Surrogate-model predictions for real and hypothetical materials (not simulated directly)

Task: estimate the ML-r2SCAN+U result for AlBiGeO₆ (P4₂nm, tetragonal).
Answer: effective mass of holes 1.68 m0

Task: estimate the ML-r2SCAN meta-GGA result for Rb8Ca3Np2In6Se2S17 (R-3m).
Answer: estimated bandgap 0.57 eV

Q: What does ML-r2SCAN meta-GGA give for amorphous 34Al₂O₃·61.1SiO₂·4.9Y₂O₃ (remark: a learned potential made the glass)?
A: The estimated Eg (with band tails) is 4.52 eV.

Task: estimate the ML-r2SCAN+rVV10 result for amorphous Ta53Zr29Al18 oxide (remark: a learned potential made the glass).
Answer: energy of formation from the elements -3.23 eV/atom

Q: What does ML-r2SCAN+rVV10 give for ordered In₀.₈Ga₀.₂N (Pna2₁, orthorhombic) (300 K)?
A: The isotopically pure lattice thermal conductivity is 54 W/(m K).

Task: estimate the ML-r2SCAN meta-GGA result for LaNiO₂P₃ (R-3, rhombohedral).
Answer: modulus of rigidity (G) 38.8 GPa

Q: What does an ML model of a dielectric-dependent hybrid + SOC give for the CaTi₀.₇₅Sn₀.₂₅O₃/AgNb₀.₂₅Ta₀.₇₅O₃ heterojunction, coherently strained to (001)-oriented SrTiO₃ (remark: this method failed a lab check)?
A: The valence band offset Ev(first layer) − Ev(second layer) is -0.94 eV.

Task: estimate the ML-r2SCAN+rVV10 result for amorphous Ge53Si29W18 oxide (remark: a learned potential made the glass).
Answer: energy of formation from the elements -2.14 eV/atom

Task: estimate the ML-r2SCAN meta-GGA result for Ir₃Si₄TiY₂ (P-4m2, tetragonal).
Answer: bulk modulus K 167 GPa

Task: estimate the ML-r2SCAN+rVV10 with HSE06 band edges result for R-3c InF₃(01-12) on Fdd2 PdF₄(100).
Answer: valence band offset Ev(film) − Ev(substrate) -1.19 eV

Q: What does ML-r2SCAN+rVV10 give for Fm-3m SrO(100)/Fm-3m KCl(100), fit 2 (remark: this method failed a lab check)?
A: The ideal work of separation (W_sep) is 0.31 J/m^2.

Q: What does ML-r2SCAN meta-GGA give for Ca2ScSbO6 (P21/m)?
A: The electron band mass is 0.66 m0.

Q: What does ML-r2SCAN meta-GGA give for Ca₇O₁₅ (Cm, monoclinic)?
A: The bulk modulus K is 86 GPa.

Task: estimate the ML-r2SCAN meta-GGA result for B₂BeInNi₆ (Pmm2, orthorhombic).
Answer: plasma energy 3.69 eV

Q: What does ML-r2SCAN+rVV10 with HSE06 band edges give for R-3m YOF(0001) on F-43m InP(110)?
A: The valence band offset Ev(film) − Ev(substrate) is -2.70 eV.

Task: estimate the ML-r2SCAN+rVV10 result for P6₃/mmc Tc(10-10)/Ibam Na₃AgO₂(011) (remark: this method failed a lab check).
Answer: ideal work of separation (W_sep) 1.74 J/m^2

Q: What does ML-RPBE give for a PPt₅Zr(112) slab (P4/mmm, tetragonal)?
A: The adsorption energy of atomic nitrogen at the GGA-RPBE level is 0.33 eV.

Task: estimate the ML model of a dielectric-dependent hybrid + SOC result for the Ba₀.₅Sr₀.₅Sn₀.₂₅Ge₀.₇₅O₃/K₀.₅Na₀.₅Ta₀.₅Nb₀.₅O₃ heterojunction, coherently strained to (001)-oriented La₀.₅Bi₀.₅AlO₃ (remark: this method failed a lab check).
Answer: conduction band offset Ec(second layer) − Ec(first layer) 0.99 eV

Task: estimate the ML-RPBE result for a Cu₂Ir₅Mg₂V(100) slab (P4/mbm, tetragonal).
Answer: adsorption energy of atomic carbon at the GGA-RPBE level 1.30 eV

Task: estimate the ML-r2SCAN meta-GGA result for the crystalline Pd₃Zr/a-HfSiO₄ interface (remark: a learned potential made the glass).
Answer: unrelaxed W_sep 1.96 J/m^2

Q: What does ML-r2SCAN meta-GGA give for CuNa₃O₃ (P4₂/mnm, tetragonal) (remark: without LO-TO splitting)?
A: The ω_max(Γ) is 655 1/cm.

Q: What does ML-r2SCAN+rVV10 give for Nb₂Se₆Ti (P-1, triclinic)?
A: The plasma energy is 1.95 eV.

Task: estimate the ML-HSE06 hybrid DFT result for AgCl₆KNp (P-31c, trigonal).
Answer: estimated bandgap 3.00 eV

Q: What does ML-r2SCAN meta-GGA give for As₂Gd₅I₂K₃O₁₁ (C2, monoclinic)?
A: The static relative permittivity is 12.7.

Q: What does ML-r2SCAN with HSE06 band edges give for a Ti-on-Zr antisite (Ti_Zr) in Pb₂ZrTiO₆ (PZT 50/50) (Fm-3m, cubic) (remark: further charges may be stable)?
A: The charge-state transition level (−/0) referenced to the VBM is 3.21 eV.

Task: estimate the ML-r2SCAN meta-GGA result for Ba3Mg2Al2Si3Pd4 (I4/mmm).
Answer: modulus of rigidity (G) 26.5 GPa

Q: What does ML-HSE06 + SOC give for the Al₀.₁₂₅In₀.₈₇₅P/Ga₀.₃₇₅In₀.₆₂₅As heterojunction, coherently strained to (001)-oriented In₀.₁₂₅Al₀.₈₇₅As (remark: this method failed a lab check)?
A: The valence band offset Ev(first layer) − Ev(second layer) is -0.62 eV.

Task: estimate the ML-HSE06 hybrid DFT result for B₆BaF₂Gd₆Se₂₄Si₃ (P3m1, trigonal).
Answer: estimated bandgap 2.39 eV

Q: What does ML-r2SCAN meta-GGA give for the (112) surface of La2CoPtN (P4/mmm)?
A: The E_vac − EF is 2.65 eV.

Q: What does ML-DFT (PBEsol) give for Co₃SnU₄ (P4/mmm, tetragonal)?
A: The modulus of rigidity (G) is 38.3 GPa.

Task: estimate the ML-r2SCAN meta-GGA result for S₃SeSr (P3₁, trigonal).
Answer: bulk modulus K 25.8 GPa

Task: estimate the ML-r2SCAN with hybrid band edges result for amorphous Sc0.8Al0.2O1.5 on GaN (remark: a learned potential made the glass; this method failed a lab check).
Answer: electron injection barrier 1.91 eV